{"formula": "Ga3Tl/a-HfO2 gate stack", "xc": "ML-DFT (r2SCAN)", "remark": "a learned potential made the glass", "rigid work of separation [J m⁻²]": 0.54}